ML-r2SCAN+rVV10 gives Te24O49 (10-1) (space group P1) a γ_surf of 0.5 J/m2.

ML-r2SCAN+rVV10 gives glassy MgAsSe (atomic ratio Mg:As:Se = 37:35:28) (remark: a learned potential made the glass) a formation energy relative to the pure elements of -0.8 eV/atom.

ML-r2SCAN predicts that melt-quenched amorphous CoTaZr (atomic ratio Co:Ta:Zr = 63:22:15) (remark: a learned potential made the glass; the modulus is about 15% above a fully relaxed glass's) has a tensile modulus of 139 GPa.

ML-r2SCAN, quasi-harmonic to first order gives Nb2YK2CsO8 (space group Pm) a mean linear thermal expansion coefficient at room temperature from r2SCAN of 14 ×10⁻⁶ K⁻¹.